A fitted model's guesses for materials that may not exist (not first-principles results)

ML-r2SCAN+rVV10 run on I4/mmm RbAgO(100) on top of P6_3/mmc BN(0001), coincidence cell 2 finished: interface dipole = 0.05 eV